Neural-network predictions for materials that may not exist (not calculations).

When the (101) surface of Rb2RuH4 (P42/mnm) (from the bulk band edges) is calculated with ML-r2SCAN+rVV10, the ionization energy is 3.00 eV.
When the (010) surface of MgV2Ir3Sb3 (Imm2) (from the bulk band edges) is calculated with ML-r2SCAN, the ionization energy is 4.48 eV.
We ran ML-HSE06 on the (112) surface of RbCdF3 (Pnma) (from the bulk band edges) and found that its ionization energy is 8.62 eV.
We ran ML-HSE06 on the (010) surface of PdGeSeS2 (Pna21) (from the bulk band edges) and found that its ionization energy is 6.62 eV.
We ran ML-HSE06 on a (010)-oriented monoclinic GaCu$_{2}$(TeO$_{4}$)$_{2}$(OH)$_{2}$ surface (Pm) (from the bulk band edges) and found that its ionization energy is 7.92 eV.
We ran ML-HSE06 on a (001)-oriented monoclinic Ba$_{5}$SiO$_{4}$Cl$_{6}$ surface (C2/c) (from the bulk band edges) and found that its ionization energy is 6.18 eV.
We ran ML-r2SCAN+rVV10 on the (010) surface plane of BaLiTaCN4 (#2) (from the bulk band edges) and found that its ionization energy is 4.36 eV.
When a (011)-oriented monoclinic SrMgGe$_{2}$O$_{6}$ surface (C2/c) (from the bulk band edges) is calculated with ML-r2SCAN, the ionization energy is 6.61 eV.
When a (100)-oriented monoclinic BaYScTe$_{4}$ surface (P2/m) (from the bulk band edges) is calculated with ML-HSE06, the ionization energy is 4.12 eV.
When a (10-1)-oriented monoclinic PtSeO$_{4}$ surface (C2/c) (from the bulk band edges) is calculated with ML-HSE06, the ionization energy is 7.88 eV.
When the (001) surface of Ba3GeO (Pnma) (from the bulk band edges) is calculated with ML-r2SCAN+rVV10, the ionization energy is 1.75 eV.
When a (010)-oriented orthorhombic Sr$_{5}$Ag$_{2}$O$_{8}$ surface (Immm) (from the bulk band edges) is calculated with ML-r2SCAN, the ionization energy is 3.60 eV.
When the (010) surface of InSb(As2O7)2 (Pna21) (from the bulk band edges) is calculated with ML-HSE06, the ionization energy is 11.01 eV.
We ran ML-r2SCAN+U on a (100)-oriented orthorhombic CuAuCrO$_{5}$ surface (Cmc2$_{1}$) (from the bulk band edges) and found that its ionization energy is 6.88 eV.
When a (10-14)-oriented rhombohedral TlRuF$_{6}$ surface (R-3) (from the bulk band edges) is calculated with ML-HSE06, the ionization energy is 8.83 eV.
When a (102)-oriented tetragonal copper manganese tin sulfide surface (I-42m) (from the bulk band edges) is calculated with ML-HSE06, the ionization energy is 6.00 eV.
When the (001) surface of K2MgO2 (I4/mmm) (from the bulk band edges) is calculated with ML-HSE06, the ionization energy is 3.22 eV.
We ran ML-r2SCAN on a (100)-oriented monoclinic Sr$_{3}$B$_{6}$O$_{11}$F$_{2}$ surface (P2$_{1}$) (from the bulk band edges) and found that its ionization energy is 6.36 eV.
We ran ML-r2SCAN on a (100)-oriented tetragonal Mn$_{2}$ZrO$_{6}$ surface (P4$_{2}$/mnm) (from the bulk band edges) and found that its ionization energy is 7.61 eV.
We ran ML-HSE06 on a (11-2)-oriented monoclinic K$_{2}$Cr$_{4}$InGaO$_{16}$ surface (C2/m) (from the bulk band edges) and found that its ionization energy is 8.91 eV.
When the (11-24) surface of ZnAlIO6 (P-31c) (from the bulk band edges) is calculated with ML-HSE06, the ionization energy is 9.21 eV.
When a (110)-oriented tetragonal scandium oxybromide surface (P4/nmm) (from the bulk band edges) is calculated with ML-r2SCAN, the ionization energy is 7.37 eV.
When a (111)-oriented monoclinic Sr$_{2}$CaSnS$_{4}$ surface (P2/m) (from the bulk band edges) is calculated with ML-HSE06, the ionization energy is 4.19 eV.
We ran ML-r2SCAN+rVV10 on a (20-1)-oriented monoclinic SrAgCrSe$_{3}$ surface (P2$_{1}$/m) (from the bulk band edges) and found that its ionization energy is 4.69 eV.
We ran ML-r2SCAN on a (001)-oriented triclinic Sr$_{2}$P$_{2}$TeO$_{9}$ surface (P-1) (from the bulk band edges) and found that its ionization energy is 6.81 eV.
We ran ML-HSE06 on a (103)-oriented triclinic Ti$_{2}$NbV$_{4}$BiO$_{13}$ surface (P-1) (from the bulk band edges) and found that its ionization energy is 5.16 eV.
When a (011)-oriented orthorhombic Rb$_{2}$Pt$_{3}$YS$_{6}$ surface (Fmmm) (from the bulk band edges) is calculated with ML-HSE06, the ionization energy is 5.20 eV.
We ran ML-r2SCAN on a (10-2)-oriented monoclinic Sr$_{2}$InAsO$_{6}$ surface (P2$_{1}$/c) (from the bulk band edges) and found that its ionization energy is 5.31 eV.
We ran ML-HSE06 on a (10-10)-oriented trigonal Ce$_{2}$N$_{2}$Te surface (P-3m1) (from the bulk band edges) and found that its ionization energy is 5.29 eV.
We ran ML-HSE06 on a (10-10)-oriented trigonal germanium diiodide surface (P-3m1) (from the bulk band edges) and found that its ionization energy is 6.16 eV.
We ran ML-HSE06 on a (001)-oriented orthorhombic Ag$_{2}$BeF$_{4}$ surface (Pnma) (from the bulk band edges) and found that its ionization energy is 7.81 eV.
We ran ML-HSE06 on a (01-15)-oriented rhombohedral Ra$_{2}$ZnTeO$_{6}$ surface (R-3m) (from the bulk band edges) and found that its ionization energy is 5.97 eV.